Estimates for ideal, clean interfaces

crystal	functional	remark	result
P-62m TaN(11-20) on Fm-3m ErSb(100)	estimated r²SCAN+rVV10	-	work per unit area to separate the interface into two free surfaces 1.35 J/m2
Pm-3m HoTl(100) on Fm-3m PaN(100)	estimated r²SCAN+rVV10	-	work per unit area to separate the interface into two free surfaces 2.25 J/m2
Nb(110) on Sr2TiO4(001) (K2NiF4 structure)	estimated r²SCAN+rVV10	this method failed a lab check: a work of adhesion's change between two substrates	reversible work per unit area to separate the interface into two free surfaces 1.38 J/m2
film of monoclinic Ni3Sn4(001) on fcc Ag(111)	estimated r²SCAN+rVV10	-	work per unit area to separate the interface into two free surfaces 1.82 J/m2
film of CaCu5-type ThIr5(11-21) on rhombohedral CdCN2(01-12)	estimated r²SCAN+rVV10	this method failed a lab check: work of separation	work per unit area to separate the interface into two free surfaces 1.61 J/m2
film of rutile IrO2(100) on rhombohedral Sb2Te3(0001)	estimated r²SCAN+rVV10	this method failed a lab check: work of separation	work per unit area to separate the interface into two free surfaces 0.73 J/m2
film of cubic CoSi2(111) on α-SnWO4(010)	estimated r²SCAN+rVV10	this method failed a lab check: work of separation	work per unit area to separate the interface into two free surfaces 0.53 J/m2
film of tetragonal ZrO2(001) on orthorhombic BiInO3(110)	estimated r²SCAN+rVV10	-	work per unit area to separate the interface into two free surfaces 1.06 J/m2
I4/mmm Pt2Si(100) on Fm-3m PtIn2(111)	estimated r²SCAN+rVV10	-	work per unit area to separate the interface into two free surfaces 2.1 J/m2
film of cubic TaN(100) on hexagonal LaSeF(10-12)	estimated r²SCAN+rVV10	this method failed a lab check: work of separation	work per unit area to separate the interface into two free surfaces 1.14 J/m2
Ag(111)/Si-terminated 312 MAX-type Ti3SiC2(0001)	estimated r²SCAN+rVV10	this method has passed no lab check, and failed one on pairs that react	reversible work per unit area to separate the interface into two free surfaces 2.19 J/m2
film of cubic LuNiSb(110) on tetragonal Cu2HgSiTe4(110)	estimated r²SCAN+rVV10	-	work per unit area to separate the interface into two free surfaces 1.33 J/m2
film of cubic CoSi2(110) on monoclinic LaTaO4(001)	estimated r²SCAN+rVV10	this method failed a lab check: work of separation	work per unit area to separate the interface into two free surfaces 0.87 J/m2
film of orthorhombic PbO(100) on trigonal AlPO4(10-10)	estimated r²SCAN+rVV10	-	work per unit area to separate the interface into two free surfaces 0.4 J/m2
film of trigonal SrMg2Sb2(0001) on rhombohedral RbLaO2(0001)	estimated r²SCAN+rVV10	-	work per unit area to separate the interface into two free surfaces 0.24 J/m2
film of perovskite CaSnO3(010) on loellingite FeAs2(001)	estimated r²SCAN+rVV10	-	work per unit area to separate the interface into two free surfaces 1.93 J/m2